Q: What does ML-r2SCAN give for Zr3Rh2Au intermetallic [No. 123]?
A: The bulk modulus is 157 GPa.

Task: estimate the ML-r2SCAN+rVV10 result for Ba6Ag2Zn intermetallic [No. 69].
Answer: bulk modulus 16 GPa

Task: estimate the ML-r2SCAN result for iridium tantalum oxide (IrTaO5) [No. 9].
Answer: bulk modulus 147 GPa

Q: What does ML-r2SCAN give for MnPt2S4 [Fd-3m]?
A: The bulk modulus is 96 GPa.

Q: What does ML-r2SCAN+rVV10 give for Sn(PO3)(OH) [No. 14]?
A: The bulk modulus is 34 GPa.

Q: What does ML-r2SCAN give for Ca5Mg3Ge2Pt20 [I4/mmm]?
A: The bulk modulus is 154 GPa.

Q: What does ML-r2SCAN+rVV10 give for strontium cadmium selenide (SrCdSe2) [No. 62]?
A: The bulk modulus is 43 GPa.

Q: What does ML-r2SCAN give for Mg4CoNi3 [Pmm2]?
A: The bulk modulus is 80 GPa.

Q: What does ML-r2SCAN give for Mg2Ti7VCo2 [Imm2]?
A: The bulk modulus is 104 GPa.

Q: What does ML-r2SCAN give for CoInP2 [P21/m]?
A: The bulk modulus is 97 GPa.

Task: estimate the ML-r2SCAN result for Ni2Pt4Cu3 intermetallic [No. 12].
Answer: bulk modulus 216 GPa

Task: estimate the ML-r2SCAN result for Cr3Ni4AgRu9 intermetallic [No. 225].
Answer: bulk modulus 234 GPa

Task: estimate the ML-r2SCAN result for iron gallium rhodium sulfide (FeGaRhS4) [No. 74].
Answer: bulk modulus 102 GPa

Task: estimate the ML-r2SCAN result for Zr5Si2Te [I4/mcm].
Answer: bulk modulus 129 GPa

Task: estimate the ML-r2SCAN result for Cu6In5Bi intermetallic [No. 65].
Answer: bulk modulus 81 GPa

Task: estimate the ML-r2SCAN result for RbScHBP2O9 [No. 2].
Answer: bulk modulus 53 GPa

Task: estimate the ML-r2SCAN result for YMg2PtFe intermetallic [No. 107].
Answer: bulk modulus 77 GPa

Task: estimate the ML-r2SCAN result for titanium chromium phosphide (TiCr2P) [No. 63].
Answer: bulk modulus 158 GPa

Q: What does ML-r2SCAN give for Ge4PdSi3 [No. 25]?
A: The bulk modulus is 88 GPa.

Q: What does ML-r2SCAN+rVV10 give for C4H6NiO6 [No. 14]?
A: The bulk modulus is 23 GPa.

Task: estimate the ML-r2SCAN result for Sr2Ag3Al [Cm].
Answer: bulk modulus 44 GPa

Q: What does ML-r2SCAN give for ZrV6Sn6 intermetallic [No. 8]?
A: The bulk modulus is 103 GPa.

Q: What does ML-r2SCAN give for mercury palladium vanadium oxide (HgPdV2O7) [No. 185]?
A: The bulk modulus is 51 GPa.

Q: What does ML-r2SCAN give for MgCoIn6 intermetallic [No. 123]?
A: The bulk modulus is 53 GPa.